compound; symmetry; method; dielectric loss factor ε″ at 633 nm wavelength
La5Sc; No. 8; ML-r2SCAN; 24.2